Neural-network predictions (not simulated directly)

[ML-r²SCAN] monoclinic Ga1 In1 Sn6 Sr4 (Cm): unscreened plasma frequency = 2.31 eV
[ML-r²SCAN] tetragonal Ga2 Ir4 Mg1 Sc1 (P4/mmm): unscreened plasma frequency = 4.94 eV
[ML-r²SCAN] orthorhombic Ge4 Sr1 (Cmcm): unscreened plasma frequency = 5.47 eV
[ML-r²SCAN] orthorhombic Ca1 Ge1 In3 Ni2 Pt3 (Cmce): unscreened plasma frequency = 4.05 eV
[ML-r²SCAN] tetragonal Al5 Ga1 Zn1 (P4/mmm): unscreened plasma frequency = 9.77 eV
[ML-r²SCAN] TiCrFe2 (Cmm2): unscreened plasma frequency = 3.02 eV
[ML-r²SCAN] orthorhombic Hf3 Pd2 Si3 (Cmcm): unscreened plasma frequency = 3.01 eV
[ML-r²SCAN] triclinic C9 Hf2 Nb2 Sb6 Sc6 Ti8 (P1): unscreened plasma frequency = 2.22 eV
[ML-r²SCAN] tetragonal Cu2 N4 Sn1 Ti1 (P4/m): r2SCAN plasma frequency = 2.66 eV
[ML-r²SCAN] La4Sc2Ni3P4N2 (Pmm2): unscreened plasma frequency = 1.88 eV
[ML-r²SCAN] Pd12Cu3In (P4/mmm): unscreened plasma frequency = 5.13 eV
[ML-r²SCAN] tetragonal Fe1 In2 Mg4 Mn9 (P4mm): unscreened plasma frequency = 2.48 eV
[ML-r2SCAN+rVV10] tetragonal Ba1 Ge1 Ni3 P4 V1 (P4mm): unscreened plasma frequency = 3.19 eV
[ML-r2SCAN+rVV10] tetragonal Ca1 In1 O1 Sr2 (P4/mmm): unscreened plasma frequency = 2.68 eV
[ML-r²SCAN] cubic Ga1 Ti1 V1 W1 (F-43m): unscreened plasma frequency = 2.45 eV
[ML-r²SCAN] rhombohedral Co7 Cu2 Zr3 (R-3m): unscreened plasma frequency = 2.44 eV
[ML-r²SCAN] monoclinic Al3 C3 Ta2 Ti4 (C2/c): unscreened plasma frequency = 3.13 eV
[ML-r²SCAN] rhombohedral F2 Pt7 Sn3 (R-3m): unscreened plasma frequency = 3.29 eV
[ML-r²SCAN] tetragonal Si2 Sr1 Tm1 Y1 (P4/mbm): unscreened plasma frequency = 1.94 eV
[ML-r²SCAN] orthorhombic Ag1 Cu4 Zn2 (Immm): unscreened plasma frequency = 7.83 eV
[ML-r²SCAN] SrIrPd2Ga4 (R-3m): unscreened plasma frequency = 4.65 eV
[ML-r²SCAN] orthorhombic Ga8 Rh3 Y3 (Immm): unscreened plasma frequency = 3.06 eV
[ML-r²SCAN] monoclinic B4 Rh5 Ru1 (C2/m): unscreened plasma frequency = 4.95 eV
[ML-r²SCAN] Ge2BiSe (R3m): unscreened plasma frequency = 4.72 eV
[ML-r²SCAN] tetragonal vanadium diantimonide (I4/mcm): unscreened plasma frequency = 2.37 eV
[ML-r2SCAN, from the Fermi surface] orthorhombic Fe3 Si4 Y2 (Cmcm): mean plasma frequency = 1.92 eV
[ML-r²SCAN] ScTiZn2 (P4/mmm): unscreened plasma frequency = 3.06 eV
[ML-r²SCAN] orthorhombic Al1 Ge1 Lu2 Pd2 Si3 (Amm2): unscreened plasma frequency = 3.88 eV
[ML-r²SCAN] monoclinic Co4 Nb3 Ni6 P4 Ti12 (C2/c): unscreened plasma frequency = 1.47 eV
[ML-r²SCAN] tetragonal Pt8 Si1 Ta1 (I-4m2): unscreened plasma frequency = 3.43 eV
[ML-r²SCAN] orthorhombic In3 Ru3 Sr1 (Pmmn): unscreened plasma frequency = 3.02 eV
[ML-r²SCAN] cubic Hf6 Ir1 Si1 (Pm-3): unscreened plasma frequency = 3.04 eV